Pt(001) coating on CoSi<sub>2</sub>(110) by ML-r2SCAN+rVV10 (remark: this method failed a lab check) -> W<sub>sep</sub> 4.8 J/m²